All results below come from a machine-learned surrogate that estimates what the named method would give; none is a calculation or measurement. Some random noise has been added.

Here the interstitial trapping energy for diamond-cubic Ge containing the Li_i defect attached to the vacancy-dopant cluster P3V (remark: all defects neutral) is given by surrogate DFT-HSE06 as 2.7 eV.
Next is a vacancy with one S and one Sn on neighbouring lattice sites in Ge, where surrogate DFT-HSE06 puts the vacancy-dopant cluster binding energy (amount by which the neutral cluster lies below all its isolated neutral parts) at about 2.7 eV.
Density functional theory with surrogate DFT-HSE06 puts the pair binding energy for neutral pair from neutral constituents (> 0 is attractive) for the O_Si–Ru_i pair in zinc-blende SiGe (modeled as an ordered alloy) at 1.6 eV.
Within surrogate DFT-HSE06, the pairing energy (positive if bound) for neutral defects for the complex formed by H at a substitutional site and O at a substitutional site in diamond-cubic Ge comes to 1.9 eV.
Within the surrogate DFT-HSE06 approximation, the E_b (isolated defects minus complex) for neutral defects for a nearest-neighbor H_{i}–Ru_{i} pair in zinc-blende SiGe (ordered alloy structure) takes the value about 1.41 eV.
Q: What is the surrogate DFT-HSE06 Eb (neutral pair from neutral constituents, positive means attraction) for the Br–Se complex (BrSi–SeSi) in Si (silicon)? A: about 2.4 eV.
Estimated binding energy (positive if they attract) (between neutral defects) for the Nb_Si-Sc_Si complex in diamond cubic Si (surrogate DFT-HSE06): 3.07 eV.
Here the interstitial binding energy (relative to the existing neutral cluster and a distant neutral interstitial, positive if bound) for the Al interstitial added to a cluster of three Si substituted next to a vacancy in diamond-cubic Ge is given by surrogate DFT-HSE06 as 5.5 eV.
When a dopant-vacancy complex of composition Se3NV in diamond-cubic Ge (Fd$\bar{3}$m) (remark: all defects neutral) is treated with surrogate DFT-HSE06, the overall binding energy is 8.4 eV.
The surrogate DFT-HSE06 data give the association energy (neutral pair from neutral constituents, positive if bound) for a defect pair of substitutional zirconium on the germanium site and an oxygen interstitial defect (Zr$_{\mathrm{Ge}}$–O$_{\mathrm{i}}$) in zincblende Si$_{0.5}$Ge$_{0.5}$ (ordered arrangement of the alloy atoms) as about 1.6 eV.
For the binding energy (neutral pair from neutral constituents, positive if bound) of the Pd_Ge-O_Ge complex in zinc-blende SiGe (F-43m, ordered mixed crystal), surrogate DFT-HSE06 yields 1.1 eV.
Surrogate DFT-HSE06 puts the binding energy of the complex for neutral pair from neutral constituents (positive if bound) for the Ru(Ge)–Alᵢ pair in zinc-blende Si₀.₅Ge₀.₅ (an ordered alloy) at 2.7 eV.
The entry for a C–Hf defect pair (C_Ge–Hf_Ge) in Ge (germanium) records the surrogate DFT-HSE06 complex binding energy for neutral defects (positive = bound) as 1.6 eV.
